Values estimated by a neural network for real and hypothetical materials:

ML-DFT-r2SCAN run on Na3EuS2F2 (#8) finished: high-frequency dielectric constant ε∞ = 3.9
ML-r2SCAN+rVV10 run on C18H10Br2O2 (#2) finished: me* = 5 m0
ML-DFT-r2SCAN run on Sr3Ni2Zn2As4 (#164), (10-10) surface finished: ΔE_H2O* (r2SCAN) = -0.8 eV
ML-DFT-r2SCAN run on amorphous SiO2/HfO2 with an oxide layer of 50% Dy and 50% Gd (remark: a learned potential made the glass; this method failed a lab check; the HfO2 is largely crystalline) finished: Vt shift = -0.42 V
ML-DFT-r2SCAN run on CaCo2Ga (R-3m), (10-17) surface finished: γ_surf = 1.2 J/m^2
ML-r2SCAN+rVV10 run on BaPtZn (#194), (20-21) surface finished: workfunction = 2.8 eV
ML-DFT-r2SCAN run on Ba2Mg4GaBi3 (P-4m2) finished: E_f = -0.6 eV/atom
ML-DFT-HSE06 run on Cd2SnBiAsPbO9 (#2) finished: high-frequency dielectric constant ε∞ = 4.6
ML-DFT-r2SCAN run on TlCO3 (#148) finished: ε∞ (r2SCAN) = 3.8
ML-r2SCAN+U run on YRhGeO6 (#102) finished: hole effective mass = 4 m0
ML-r2SCAN+rVV10 run on MnCS3 (#148) (remark: without LO-TO splitting) finished: highest optical phonon frequency at Γ = 1090 cm⁻¹
ML-RPBE run on Ti3MoRe2 (#65), (110) surface finished: DFT-RPBE CO adsorption energy = -2.6 eV
ML-r2SCAN and r2SCAN+rVV10 run on NaLi3Cd8Cl20 (#4) finished: static dielectric constant = 8
ML-r2SCAN+rVV10 run on Sr5As3Cl (#193) finished: me* = 0.6 m0
ML-r2SCAN with HSE06 band edges run on c-BN (001) contacted by Y (remark: this method failed a lab check) finished: n-type Schottky barrier = 3.5 eV
ML-r2SCAN+rVV10 run on Li (110)/NiGe (011) interface (remark: this method failed a lab check) finished: work of separation = 2.2 J/m^2
ML-r2SCAN+rVV10 with HSE06 band edges run on Zn3BeTe4 (#215), Mo substitutional on Be, in the growth that favours it most (remark: further charges may be stable) finished: defect formation enthalpy with the Fermi energy at midgap = 2.1 eV
ML-r2SCAN and r2SCAN+rVV10 run on RbAg3ZrSe4 (P-43m) finished: static dielectric constant = 7
ML-HSE06 with spin–orbit coupling run on InAs0.4375P0.5625/GaAs0.125Sb0.875 interface, strained to InP (001) (remark: this method failed a lab check) finished: conduction band discontinuity ΔEc (positive if higher in GaAs0.125Sb0.875) = 0.7 eV
ML-r2SCAN+rVV10 run on SnGe3Se4 (#31) finished: hole effective mass = 0.4 m0
ML-DFT-r2SCAN run on Ti28Tc3Ag7C16S7 (#146) finished: predicted energy band gap = 0.0 eV
ML-DD-RSH-CAM run on Lu6WO12 (R-3), interstitial H (remark: further charges may be stable) finished: donor level (+/0) above Ev = 4.2 eV
ML-r2SCAN+U run on CrNb2O4(PoO3)2 (P-1) finished: shear modulus of elasticity = 48 GPa
ML-DFT-HSE06 run on ScSiO2N (Pna21), Si on Sc's site (remark: further charges may be stable) finished: acceptor level (0/−) above Ev = 4.5 eV